Estimates for ideal, clean interfaces

- HoAs(100)/YSF(10-10): ML-predicted r²SCAN+rVV10 (remark: this method failed a lab check: work of separation) interface separation energy 0.65 J m-2
- Fm-3m Au(111) on Fd-3m LaRu2(100): ML-predicted r²SCAN+rVV10 interface separation energy 2.77 J m-2
- TmAu(111)/ThSe2(101): ML-predicted r²SCAN+rVV10 (remark: this method failed a lab check: work of separation) interface separation energy 1.68 J m-2
- Cmcm ZrGe2(021) on I4/mmm KrF2(112): ML-predicted r²SCAN+rVV10 (remark: this method failed a lab check: work of separation) interface separation energy 2.83 J m-2
- Au(111)/Li(111): ML-predicted r²SCAN+rVV10 interface separation energy 2.39 J m-2
- CsCl(100)/AgLaOS(102): ML-predicted r²SCAN+rVV10 interface separation energy 0.49 J m-2
- Hf(0001) on SrVO3(110) (cubic perovskite structure): ML-predicted r²SCAN+rVV10 (remark: this method has passed no lab check, and failed one on pairs that react) work of interfacial separation per unit area 3.21 J m-2
- TiSi2(021) [Cmcm]/Na2PtO2(011): ML-predicted r²SCAN+rVV10 (remark: this method failed a lab check: work of separation) interface separation energy 0.67 J m-2
- Cmce KO(110) on Fm-3m Li2Te(110): ML-predicted r²SCAN+rVV10 interface separation energy 0.93 J m-2
- CuInTe2(103)/LiF(100): ML-predicted r²SCAN+rVV10 interface separation energy 0.13 J m-2
- MgTe2(110)/BaZnF4(010): ML-predicted r²SCAN+rVV10 interface separation energy 0.4 J m-2